These calculated values have been blurred a little, so none is exact

* alpha-Al2O3 (space group R-3c), Si on Al's site next to a vacancy of O: approximate HSE06 (remark: Si_Al–v_O can rearrange into a lower defect) +2/+1 level, VBM-referenced 2.86 eV
* polar orthorhombic HfO2 (space group Pca21), Zr on Hf's site next to a vacancy of Hf: approximate HSE06 (remark: the host may rearrange around Zr_Hf–v_Hf(-1); Zr_Hf–v_Hf can rearrange into a lower defect) E(-1/-2) − E_VBM 1.57 eV